Estimates from a network trained on simulations for real and hypothetical materials (not calculations)

LiCoC [Pnma, #62] was studied in ML-DFT (r2SCAN), where its estimated band gap equals 0.0 eV.